Values estimated by a neural network for materials that may not exist (not simulated directly).

[ML-r2SCAN+rVV10] P-4m2 Ga2AsP(001) [zincblende (100)] on R-3m CuFeO2(01-12) (remark: this method failed a lab check): work of separation = 0.97 J/m²
[ML-r2SCAN] Pd₃Al₂Cu (P6̄m2, hexagonal): bulk modulus = 163 GPa
[ML-r2SCAN] amorphous Si63B37 oxynitride with 20% N (remark: a learned potential made the glass): static dielectric constant = 4.22
[an ML model of the study of a defect (r2SCAN+rVV10, against HSE06's band edges)] PbPtCl₆ (lead chloroplatinate) (C2/c, monoclinic), Ru_Pt center (remark: further charges may be stable): defect's formation energy in mid-gap, under the growth that favours it = 0.46 eV